crystal  space group  system  functional  remark  result
ReO$_3$/SiGe(110)  -  -  ML-r2SCAN with HSE06 band edges  this method failed a lab check  Schottky barrier Φ$_n$ 0.72 eV
monoclinic Y$_2$FeSb (yttrium iron antimonide)  P2$_1$/m, monoclinic  (012) surface plane  ML-DFT-PBEsol  -  surface energy 1.02 J m-2